Zn2Cr2Ag2H3F9 [No. 40]; ML-DFT-HSE06; reflectivity below the band gap 0.0578
HfZrRu2F16 [No. 160]; ML-DFT-r2SCAN; non-SOC r2SCAN band gap 0.82 eV